Approximate values: calculated results with some random noise added.

If you need the E_c − ε(−/0) for Ga on Al's site next to Mg on Al's site in θ-Al2O3 (C2/m), approximate HSE06 gives 6.27 eV.
When a vacancy of Y next to interstitial H in cubic Y2O3 (Ia-3) (remark: the host may rearrange around v_Y–H_i(+2); the host may rearrange around v_Y(+1)) is treated with approximate r²SCAN, the binding energy E_b (positive if bound) for (V_Y-H_i)^•• formed from V_Y^• + H_i^• is about 1.0 eV.
Here the [0 1 0] migration barrier for Sb_i migration in β-Ga2O3 (q = +3) is given by approximate r²SCAN as 1.15 eV.
Note that the approximate r2SCAN+rVV10 with HSE06 band edges valence-band offset (film minus the substrate) for TiCoSb(110) [F-43m] covered by BaSrTi2O6(100) [I4mm] [perovskite (110)] is about -2.97 eV.
The interface separation energy that approximate r2SCAN+rVV10 assigns to CdO(100) [Fm-3m] on an InGaO3(10-12) [P6_3/mmc] substrate is about 1.71 J/m².
